Calculated results with some random noise added

We ran approximate HSE06 on Al on Ga's site next to C on Ga's site in wurtzite GaN (P63mc) and found that its binding energy for (Al_Ga–C_Ga)•• formed from Al_Ga× + C_Ga•• (positive = bound) is 0.74 eV. We ran approximate HSE06 on Si on Zr's site next to interstitial O in monoclinic ZrO2 (P21/c) and found that its binding energy for neutral defects (positive = bound) is 0.84 eV. We ran approximate HSE06 on Cl on O's site next to S on O's site in wurtzite ZnO (P63mc) and found that its binding energy for (Cl_O–S_O)• formed from Cl_O• + S_O× (positive = bound) is 0.16 eV. When Va_O–Sn_Hf in monoclinic hafnium(IV) oxide is calculated with approximate HSE06, the binding energy for (Sn_Hf–Va_O)′ formed from Sn_Hf′ + Va_O× (positive = bound) is 2.39 eV. When Sc_Mg–N_O in magnesium monoxide (MgO) is calculated with approximate HSE06, the binding energy for (N_O–Sc_Mg)• formed from N_O× + Sc_Mg• (positive = bound) is 0.06 eV. When Y_Al–Li_Al in aluminium nitride (AlN) is calculated with approximate HSE06 (remark: the host may rearrange around Li_Al–Y_Al(+1)), the binding energy for (Li_Al–Y_Al)• formed from Li_Al• + Y_Al× (positive = bound) is 0.95 eV. When Y_Zr–W_Hf in ordered Hf0.5Zr0.5O2 (Pc, #7) (an ordered alloy) is calculated with approximate HSE06, the binding energy for (W_Hf–Y_Zr)′ formed from W_Hf× + Y_Zr′ (positive = bound) is 0.47 eV. When Si_Al–Cl_O in α-aluminum(III) oxide is calculated with approximate HSE06 (remark: some electrons of Si_Al(-2) may be the host's own), the binding energy for (Cl_O–Si_Al)′ formed from Cl_O• + Si_Al′′ (positive = bound) is 1.85 eV. When H_i–Al_In in bixbyite diindium trioxide is calculated with approximate HSE06, the binding energy for (Al_In–H_i)• formed from Al_In× + H_i• (positive = bound) is -0.15 eV. When Si_Ge–Si_Ge in germanium (Ge) is calculated with approximate HSE06, the binding energy for (Si_Ge–Si_Ge)× formed from Si_Ge× + Si_Ge× (positive = bound) is -0.14 eV. We ran approximate HSE06 on Zr_Ga–C_O in β-gallium sesquioxide and found that its binding energy for neutral defects (positive = bound) is 0.23 eV. When H_i–Re_W in 2H-tungsten(IV) selenide is calculated with approximate HSE06 (remark: the donor level of Re_W is probably too deep), the binding energy for EF = Ev + Eg/2 (positive = bound) is -0.18 eV. We ran approximate HSE06 on O_P–Cd_Ga in gallium monophosphide (GaP) and found that its binding energy for p-type limit, EF = Ev (positive = bound) is 0.98 eV. When Va_C–Si_C in 4H-carborundum is calculated with approximate HSE06 (remark: Si_C–v_C can rearrange into a lower defect), the binding energy for (Si_C–Va_C)′ formed from Si_C× + Va_C′ (positive = bound) is 1.5 eV. We ran approximate HSE06 on P on Si's site next to a vacancy of Si in β-Si3N4 (P63/m) (remark: P_Si–v_Si can rearrange into a lower defect; v_Si can rearrange into a lower defect) and found that its binding energy for EF = Ev + Eg/2 (positive = bound) is 2.25 eV. We ran approximate HSE06 on Mg_B–Be_B in c-boron nitride and found that its binding energy for (Be_B–Mg_B)′′ formed from Be_B′ + Mg_B′ (positive = bound) is -0.31 eV. We ran approximate HSE06 on Si on Al's site next to a vacancy of Al in rhombohedral LaAlO3 (R-3c) (remark: the host may rearrange around Si_Al–v_Al(+1)) and found that its binding energy for (Si_Al–Va_Al)• formed from Si_Al• + Va_Al× (positive = bound) is 0.55 eV. When Li_i–B_Si in elemental silicon (Si) is calculated with approximate HSE06, the binding energy for neutral defects (positive = bound) is 1.32 eV.